calcium yttrium oxide Ca2Y2O5 (P1, No. 1); ML-r²SCAN; ε_inf: 3.6
scandium indium bismuth fluoride ScIn2BiF8 (P3, No. 143); ML-r²SCAN; electronic dielectric permittivity εel (r2SCAN meta-GGA): 3.6